Please note that all values here are machine-learned estimates of the indicated method's results, not actual calculations or measurements. Some random noise has been added.

For the Rh(111)-on-ZnO(10-10) (wurtzite structure) interface carrying 0.44 ML of O (remark: not checked against measurements), the interfacial work of separation (both surfaces relaxed, impurity retained by the one that binds it more strongly) expected from ML-estimated r2SCAN is 0.3 J/m².
This section concerns one In atom in place of a host Ge atom at the interface of Er5Si3 (Mn5Si3 type) on Ge(111) (remark: an idealized interface), whose interfacial segregation energy in ML-estimated r2SCAN is about -0.56 eV.
Based on ML-estimated HSE06, the incremental binding energy (separate cluster and interstitial minus the combined complex, all neutral) for the complex formed when the Zr_i defect joins a complex of one vacancy and two Sb on adjoining lattice sites in Si is estimated at 2.24 eV.
Property: neutral complex binding energy; system: the 1NN complex of Ag occupying one Si site with La at a site normally held by Si in SiGe (F-43m); ML-estimated HSE06 value: 0.9 eV.
The ML-estimated r2SCAN prediction for the best-site segregation energy of the Bi_Si substitutional defect at the interface of NbIr on Si(110) (remark: an idealized interface) is -1.0 eV.
Evaluating the defect binding energy (pair and separate parts all uncharged, positive means bound) for a complex of Mo on a host lattice site and the Cu-on-Ge substitution at nearest-neighbour separation in germanium with ML-estimated HSE06 gives 0.49 eV.
The best-site segregation energy that ML-estimated r2SCAN assigns to interstitial Ag placed at the Er3Si5-on-Si(110) interface (remark: an idealized interface) is -2.7 eV.
Note on a defect pair in Sc2O3 (Ia-3) with Br substituting for O next to one N atom in place of a host O atom: neutral binding energy (referenced to the two isolated neutral defects, positive if pairing is favoured) with ML-estimated HSE06 is about 3.5 eV.
Density functional theory with ML-estimated r2SCAN puts the relaxed film-substrate work of separation for the Sn(100)-on-ζ-Fe2N-type W2C(111) interface carrying 7.1e14 S atoms per square centimetre (remark: not checked against measurements) at 0.55 J/m².
The predicted bulk-to-interface segregation energy for an interface between W and SiGe(110) containing the Ni_i defect (remark: an idealized interface), using ML-estimated r2SCAN, is -2.2 eV.
Turning to the nearest-neighbour configuration of the V_Sn defect and Co at an interstitial site in rutile SnO2 (remark: all defects neutral), the ML-estimated HSE06 pair binding energy amounts to 9.0 eV.
